Calculated results with some random noise added

| Crystal | Space group | Case | Theory | Result |
|---|---|---|---|---|
| GaAs | F-43m | Br on interstitial sites with charge -1, zinc-blende | approximate HSE06 | energy barrier for diffusion (excluding formation) (in all three dimensions) 0.97 eV |
| ZrSiO4 | I41/amd | C hopping via vacancies, zircon-type, on O's site, paired with a vacancy of O, charge -2 | approximate HSE06 | migration barrier (in all three dimensions) 4.19 eV |